# Approximate values from a learned model for materials that may not exist

Calculations on melt-quenched amorphous Al–Ga–O (27.6 at.% Al, 12.4 at.% Ga and 60 at.% O) with ML-r2SCAN (remark: a learned potential made the glass) yield a static dielectric constant of 9.5.
With ML-r2SCAN, we obtain for amorphous Si57Ca43 oxynitride with 40% N (remark: a learned potential made the glass) a static dielectric constant of 10.4.